Task: estimate the ML-r2SCAN+rVV10 result for SrV2F12 (P-4m2).
Answer: hole mass 14.0 m_e

Q: What does ML-r2SCAN+U give for monoclinic SrCrO(PO4) (C2/c)?
A: The hole mass is 3.8 m_e.